{"compound": "P21/c As2Se3(010) on P4/nmm SrTiN2(001), fit 2", "method": "ML-r²SCAN+rVV10 with HSE06 band edges", "E_v(As2Se3) - E_v(SrTiN2) [eV]": -1.09}
{"compound": "monoclinic lithium oxybromide", "space_group": "Cm, monoclinic", "method": "ML-r²SCAN+rVV10", "effective hole mass [m_0]": 4.3}